ML-r²SCAN predicts that a neutral Ni vacancy in LaNiGa2 (space group Cmmm) (Ni-rich) has a defect formation energy of 1.3 eV. ML-r²SCAN, quasi-harmonic to first order predicts that CH₃KN₂O (space group Pbca, #61) has a mean linear thermal expansion at 300 K by r2SCAN of 28 10⁻⁶/K. ML-r²SCAN gives HfCuAl (space group P6̄2m, #189) a plasma frequency of 2.2 eV. ML-DD-RSH-CAM with spin-orbit coupling predicts that CdBe4S5 (space group I-4) has a predicted band gap of 4.7 eV. ML-GGA-PBEsol gives LaYb₄Sc₃C₈ (space group Pnma, #62) a bulk modulus of 102 GPa. ML-r²SCAN predicts that Zr₂Pd on a CdTe(001) substrate has an interface energy of 0.1 J/m². ML-r²SCAN+rVV10 predicts that a-TeSe (atomic ratio Te:Se = 14:86) (remark: a learned potential made the glass) has a Young's modulus of 13 GPa. ML-HSE gives Cs₂YNpSe₄ (space group P2/m, #10) an energy of formation of -1.9 eV/atom. ML-r²SCAN gives Dy₄BeAl₃B₁₆ (space group Pmm2, #25) a bulk modulus of 182 GPa. an ML model of the study of adsorption in HSE06 (starting from r²SCAN's structures) gives the (0001) facet of SbTi (space group R3̄m, #166) an adsorption energy of O by HSE06 of -1.9 eV. an ML model of a learned potential gives a-GeSiSe (atomic ratio Ge:Si:Se = 28:3:69) a density of 3.8 g/cm³. ML-HSE predicts that an O self-interstitial in CaLaAl₃O₇ (space group P2₁, #4) (remark: further charges may be stable) has a transition level above valence band (+1/0) of 0.8 eV.